Surrogate-model predictions (not simulated directly).

compound & space group & system & method & remark & result \\
\hline
I4/mmm VNi3(001) on I-42m Cu2WS4(001) & - & - & ML-r²SCAN+rVV10 with HSE06 band edges & this method failed a lab check & φBn 0.77 eV \\
amorphous Si40Ta33Y27 oxynitride with 29% N & - & - & ML-DFT-r2SCAN & a learned potential made the glass & per-atom formation energy -2.56 eV atom⁻¹ \\
orthorhombic Hf₂SrBaS₆ & Pmn2₁ & - & ML-HSEsol & - & predicted electronic band gap 2.02 eV \\
crystalline Ba₃TaN₄/ZrO₂, with 7 interfacial O atoms per nm² & - & - & ML-DFT-r2SCAN & a learned potential made the glass; this method failed a lab check & gate electrode EWF 4.13 eV \\
interface of Si₀.₂₈₁₂₅Ge₀.₆₅₆₂₅Sn₀.₀₆₂₅ with In₀.₈₁₂₅Ga₀.₁₈₇₅As₀.₁₈₇₅P₀.₈₁₂₅ on a (110) Ge substrate & - & - & ML-HSE06 + SOC & this method failed a lab check & VBM of Si₀.₂₈₁₂₅Ge₀.₆₅₆₂₅Sn₀.₀₆₂₅ relative to In₀.₈₁₂₅Ga₀.₁₈₇₅As₀.₁₈₇₅P₀.₈₁₂₅ 0.59 eV \\
tetragonal InMgMn₂Se₄ & I-42m & (001) facet, from the bulk band edges & ML-DFT-r2SCAN & - & ionization energy 6.41 eV \\
orthorhombic Ru₅Si₃(010)/hexagonal MoSe₂(0001) interface & - & - & ML-r²SCAN+rVV10 & this method failed a lab check & work of separation W_sep 1.04 J/m² \\
half-Heusler PtTbSb & - & oxygen-for-antimony substitution & ML-r²SCAN with HSE06 band edges & further charges may be stable; 4f levels left out & E(0/+) - E_VBM 0.02 eV \\